ML estimates for real and hypothetical materials:

With ML-r2SCAN, we obtain for the (015) surface of CaCdBe(SO4)F4 [Amm2] (from the bulk band edges) a VBM depth below vacuum of 8.28 eV. With ML-HSE06 with spin–orbit coupling, we obtain for the Al0.125Ga0.875P/ZnS interface, pseudomorphic on Si(110) (remark: this method failed a lab check) an E_v(first layer) - E_v(second layer) of 1.06 eV. Calculations on Ba4Cu3Ni2Pd6Rh9 [Pmmn, #59] with ML-r2SCAN yield a bare plasma frequency ω_pl of 2.60 eV. Calculations on the Zn0.875Cd0.125Te/Hg0.6875Zn0.3125S interface, pseudomorphic on ZnTe(110) with ML-HSE06 with spin–orbit coupling (remark: this method failed a lab check) yield an E_v(first layer) - E_v(second layer) of 0.55 eV. With ML-r²SCAN+D3, we obtain for a-As0.34Sb0.13Te0.29S0.24 (remark: a learned potential made the glass) a predicted bandgap without tail states of 1.29 eV. With ML-r2SCAN, we obtain for the (311) facet of GaNb3Ni3O10 [Fm-3m, #225] an electron work function of 4.20 eV. With ML-HSE06 with spin–orbit coupling, we obtain for the In0.1875Al0.5625Ga0.25P/In0.1875Al0.6875Ga0.125As interface, pseudomorphic on GaAs(001) (remark: this method failed a lab check) an E_v(first layer) - E_v(second layer) of -0.40 eV. Calculations on Cmcm ScGe2(010) on P-31m CaSb2O6(10-12) with ML-r²SCAN+rVV10 with HSE06 band edges (remark: this method failed a lab check) yield an n-type SBH of 0.19 eV. Calculations on the 1L-ZrNCl/In(001) interface with ML-r²SCAN+rVV10 yield an ideal work of separation (unrelaxed) of 0.29 J m-2. With ML-r²SCAN+rVV10, we obtain for the (11-1) facet of CaSr5Te6 [C2/m, #12] a specific surface energy of 0.56 J m-2. With ML-r²SCAN+rVV10 with HSE06 band edges, we obtain for CrB-type NiB(010) on cubic Na2S(110), lattice match 2 (remark: this method failed a lab check) an n-type SBH of 1.16 eV. With ML-r2SCAN, we obtain for MgSe5Si2 [C2, #5] an ε_∞ (r2SCAN) of 5.59. With ML-r²SCAN+rVV10, we obtain for the (11-20) facet of AlPa2S6 [P-3, #147] a specific surface energy of 0.70 J m-2. With ML-PBEsol, we obtain for MoN8Ta7 [C2/m, #12] an E_form of -1.16 eV atom⁻¹. Calculations on Ge3Th2 [Immm, #71] with ML-r2SCAN yield a predicted energy gap of 0.00 eV. Calculations on LaCd3(SiN2)2F5 [Cm] with ML-r2SCAN yield an ε_∞ (r2SCAN) of 3.95. With ML-HSE06, we obtain for scandium on the tellurium site in Sc2Te3 [C2/m, #12] (remark: further charges may be stable) a (0/1-) CTL above the VBM of 0.74 eV. Calculations on Si3Sr3Y2 [Pbam, #55] with ML-r2SCAN yield a predicted energy gap of 0.00 eV. With ML-r²SCAN with HSE06 band edges, we obtain for Ti3Ga/GaSb(001) (remark: this method failed a lab check) an n-type SBH of 0.43 eV. Calculations on amorphous Si97B3 oxynitride with 70% N with ML-r2SCAN (remark: a learned potential made the glass) yield an ε_s of 7.15. With ML-r²SCAN with hybrid band edges, we obtain for an a-Y0.9Ti0.1O1.55/4H-SiC gate stack (remark: a learned potential made the glass; this method failed a lab check) a conduction band discontinuity (insulator relative to the semiconductor) of 0.03 eV. With ML-r²SCAN+rVV10, we obtain for a-B0.52Ta0.4Sr0.08O1.86 (remark: a learned potential made the glass) a formation energy per atom of -2.80 eV atom⁻¹. Calculations on Ni2Pd9SrTe2 [P4/mmm, #123] with ML-PBEsol yield an E_form of -0.26 eV atom⁻¹. With ML-r²SCAN+rVV10, we obtain for a Cu(111)/Li2O(110) stack (remark: this method failed a lab check) an ideal work of separation of 1.05 J m-2.